Neural-network predictions for materials that may not exist

Calculations on Al1 Ga7 N8 Zr32 (space group R3m) with ML-DFT-PBEsol yield an estimated band gap of 0.00 eV.
Calculations on Pd2 Sc1 Sr1 (space group P4/mmm) with ML-DFT-r2SCAN yield an estimated band gap of 0.00 eV.
With ML-DFT-r2SCAN, we obtain for a HfTi gate on a-Al2O3, with 7 O/nm² at the interface (remark: a learned potential made the glass) a unrelaxed work of separation of 2.51 J/m².
With ML-r2SCAN+rVV10, we obtain for NiAl (110)/monolayer MoSi2N4 a unrelaxed work of separation of 0.33 J/m².